Estimated by a model fitted to DFT

At the ML-estimated HSE06 level, the W_In-V_O pair in bixbyite In2O3 (Ia-3) shows a pair binding energy (W_In(+3) + v_O(+2) → W_In–v_O(+5)) of -1.79 eV.

At the ML-predicted HSE06 level, the nearest-neighbour configuration of a single Na interstitial and interstitial Na in diamond cubic Si (Fd-3m) shows a binding energy (positive if they attract) (Na_i(+1) + Na_i(+1) + 2 e⁻ → Na_i–Na_i(0)) of -0.03 eV.

According to ML-HSE06, Sr replacing an Al atom next to substitutional Ti on the Al sublattice in wurtzite AlN (P63mc) has a binding energy associated with Sr_Al(-1) + Ti_Al(+1) → Sr_Al–Ti_Al(0) of 0.84 eV.

According to ML-predicted HSE06, Ca occupying one Hf site in the first coordination shell of a single Na interstitial in HfO2 (Pca21) has a neutral-state association energy of 4.82 eV.

At the ML-estimated HSE06 level, a nearest-neighbor pair of N replacing a F atom and a C_F substitution in CaF2 (Fm-3m) shows a binding energy, neutral complex from neutral partners of 5.4 eV.

According to estimated HSE06, the F_i defect directly beside the Be interstitial in monoclinic ZrO2 has a binding energy for all-neutral constituents of 3.31 eV.

According to ML-estimated HSE06, Y on the Ga site next to an extra, interstitial Ni atom in wurtzite GaN has a complex binding energy, Y_Ga(0) + Ni_i(+2) → Y_Ga–Ni_i(+2) of 0.21 eV.

At the ML-estimated HSE06 level, Be on Al's site next to Sn on Al's site in alpha-Al2O3 (R-3c) shows a binding energy (positive if they attract) (between neutral defects) of 5.53 eV.

At the ML-estimated HSE06 level, the Sb-on-Si substitution paired with the Mn-on-Si substitution at nearest-neighbour distance in 4H-SiC shows a neutral complex dissociation energy of 2.11 eV.

At the estimated HSE06 level, a nearest-neighbor pair of an extra, interstitial potassium atom and fluorine on the oxygen site in alpha-quartz SiO2 (P3221) shows a binding energy, neutral complex from neutral partners of 4.34 eV.

At the ML-estimated HSE06 level, one Al atom in place of a host Ge atom and Br occupying one O site on neighbouring sites in rutile GeO2 shows an energy released by the reaction Al_Ge(0) + Br_O(+1) → Al_Ge–Br_O(+1) of 0.9 eV.

According to estimated HSE06, Si at a site normally held by O as a nearest neighbour of a single O atom replacing Ga in InGaZnO4 (P2/m) (an ordered alloy) has a charge-conserving binding energy for O_Ga(+1) + Si_O(0) → O_Ga–Si_O(+1) of 3.65 eV.

At the ML-estimated HSE06 level, Al on Hf's site next to Ge on Hf's site in Hf0.5Zr0.5O2 in hafnia's polar orthorhombic form, with Hf and Zr in alternate (001) planes shows a binding energy (positive if they attract) (Fermi level at the host's own trapped hole's level) of 0.37 eV.

According to estimated HSE06, a nearest-neighbor pair of a Sb_Ge substitution and boron on the germanium site in germanium has a binding energy (positive if they attract) (B_Ge(-1) + Sb_Ge(+1) → B_Ge–Sb_Ge(0)) of 0.34 eV.

According to surrogate HSE06, a lithium atom at an interstitial site beside carbon on the boron site in BN (F-43m) has a Fermi-level-dependent binding energy at mid-gap of -0.67 eV.

According to ML-estimated HSE06, the first-neighbour pair formed by the Ga_La substitutional defect and the B_La substitutional defect in rhombohedral LaAlO3 has a binding energy (positive if they attract) (B_La(+2) + Ga_La(0) → B_La–Ga_La(+2)) of 0.77 eV.

At the estimated HSE06 level, Se substituting for P and the Si_Ga substitutional defect side by side in zinc-blende GaP (F-43m) shows a neutral complex dissociation energy of -0.17 eV.

At the ML-predicted HSE06 level, the Al_Ga-Ba_Ga pair in β-Ga2O3 shows a binding energy (Fermi level at the conduction band's bottom) of 0.11 eV.

At the surrogate HSE06 level, a vacancy left by a missing Sn atom paired with Mo substituting for Sn at nearest-neighbour distance in rutile SnO2 shows a stabilization energy of the pair in Mo_Sn(+2) + v_Sn(-1) → Mo_Sn–v_Sn(+1) of 2.57 eV.